Machine-learning estimates, not calculations

{"formula": "Pm-3m TbMg(100) on Pm-3m ScPd3(110)", "xc": "ML-predicted r²SCAN+rVV10", "ideal work of separation (W_sep) [J/m2]": 3.8}
{"formula": "Pm-3m ScPt3(111) on Fm-3m Co2FeSi(110)", "xc": "ML-predicted r²SCAN+rVV10", "ideal work of separation (W_sep) [J/m2]": 3.9}
{"formula": "I4/mmm MoSi2(110) on Im-3m Nb(110)", "xc": "ML-predicted r²SCAN+rVV10", "ideal work of separation (W_sep) [J/m2]": 4.7}
{"formula": "C (0001) (P63/mmc) on top of La2O2Te (103) (I4/mmm)", "xc": "ML-predicted r²SCAN+rVV10", "remark": "this method failed a lab check: work of separation", "ideal work of separation (W_sep) [J/m2]": 0.3}
{"formula": "spinel-type ZnAl2O4 (001) covered by Pt (001)", "xc": "ML-predicted r²SCAN+rVV10", "remark": "this method failed a lab check: a work of adhesion's change between two substrates", "separation work [J/m2]": 1.6}
{"formula": "BaAgP (0001) (P63/mmc) on top of CdAs2 (100) (I4122)", "xc": "ML-predicted r²SCAN+rVV10", "ideal work of separation (W_sep) [J/m2]": 1.6}
{"formula": "ZnCl2 (010) (Pna21) on top of CdSnP2 (101) (I-42d)", "xc": "ML-predicted r²SCAN+rVV10", "ideal work of separation (W_sep) [J/m2]": 0.7}
{"formula": "NbSb2 (001) (C2/m) on top of SrSb2O6 (10-11) (P-31m)", "xc": "ML-predicted r²SCAN+rVV10", "remark": "this method failed a lab check: work of separation", "ideal work of separation (W_sep) [J/m2]": 2.7}
{"formula": "PtGe (011) (Pnma) on top of BaS (100) (Fm-3m)", "xc": "ML-predicted r²SCAN+rVV10", "remark": "this method failed a lab check: work of separation", "ideal work of separation (W_sep) [J/m2]": 0.7}
{"formula": "Mg2Sn (111) (Fm-3m) on top of InP (100) (F-43m)", "xc": "ML-predicted r²SCAN+rVV10", "ideal work of separation (W_sep) [J/m2]": 1.1}
{"formula": "ZrTe5 (021) (Cmcm) on top of HgCdTe2 (100) (P-4m2) [zincblende (110)]", "xc": "ML-predicted r²SCAN+rVV10", "remark": "this method failed a lab check: work of separation", "ideal work of separation (W_sep) [J/m2]": 0.2}
{"formula": "BiI3 (0001) (R-3) on top of Ca2PI (0001) (R-3m)", "xc": "ML-predicted r²SCAN+rVV10", "ideal work of separation (W_sep) [J/m2]": 0.1}